| crystal | symmetry | theory | maximum longitudinal piezoelectric stress coefficient [C m⁻²] |
|---|---|---|---|
| BaCaTe2 | P-421m | ML-r2SCAN+rVV10 and r2SCAN | 0.1 |
| tetragonal PbCuTeO6 | P42nm, #102 | ML-r2SCAN+U and HSE06 | 0.3 |
| hexagonal Nd3WO6(BO3) | P63, #173 | ML-r²SCAN | 0.7 |
| tetragonal Ca2Mg2GeSi | P4mm, #99 | ML-r²SCAN | 0.0 |
| rhombohedral Mg3VMo2Rh2O12 | R3, #146 | ML-r2SCAN+U and HSE06 | 0.7 |
| KYSnS4 | P21 | ML-r2SCAN+rVV10 and r2SCAN | 0.3 |
| rhombohedral Ba2RaGd4O9 | R32, #155 | ML-r²SCAN | 0.1 |
| hexagonal SrZnOSe | P63mc, #186 | ML-r2SCAN and HSE06 | 0.4 |
| orthorhombic In3Ga4Sb3Te3S2 | Pmm2, #25 | ML-r²SCAN | 0.2 |
| orthorhombic Sb6O7(TeO4)2 | Ccc2, #37 | ML-r²SCAN | 1.4 |
| monoclinic Zn(OH)2 | Cm, #8 | ML-r²SCAN | 0.6 |
| cubic Rb2TlBO3 | P213, #198 | ML-r2SCAN and HSE06 | 0.0 |
| orthorhombic Ag2SiSe2S | Cmc21, #36 | ML-r2SCAN+rVV10 and r2SCAN | 0.3 |
| HgP2 | R3m | ML-r2SCAN+rVV10 and r2SCAN | 0.2 |
| rhombohedral BaMg3S4 | R3m, #160 | ML-r²SCAN | 0.4 |
| hexagonal YTeF | P-6m2, #187 | ML-r²SCAN | 0.7 |
| monoclinic LaSb2 | Cc, #9 | ML-r²SCAN | 0.3 |
| Ba4Ga6O12S | I-43m | ML-r²SCAN | 0.3 |
| orthorhombic Tl2GeS3 | Cmc21, #36 | ML-r²SCAN | 0.4 |
| monoclinic BaAg2GeTe2O2 | C2, #5 | ML-r2SCAN+rVV10 and r2SCAN | 0.5 |
| monoclinic H30C36IN9 | C2, #5 | ML-r²SCAN | 0.1 |
| SrLaCdNbO6 | P1 | ML-r²SCAN | 1.1 |
| rhombohedral RbPuSeS | R3m, #160 | ML-r2SCAN+rVV10 and r2SCAN | 0.1 |
| monoclinic CsAlTe2S2 | Cc, #9 | ML-r2SCAN+rVV10 and r2SCAN | 0.3 |